ML-r²SCAN gives the Ir(Fe) alloy at 450 K a grain-boundary segregation free energy ΔG_seg of -0.17 eV.

ML-r²SCAN predicts that a trigonal Er1 Lu1 O9 W2(0001) slab [P-3] (remark: 4f levels left out) has an E_vac − E_VBM of 8.60 eV.